Within ML-r²SCAN, triclinic La2Mn2Cu16Ni3P4Ru [P1] (remark: probably metallic, and in good metals electrons carry most of the heat) is found to have a κL,min of 1.0 W m-1 K-1.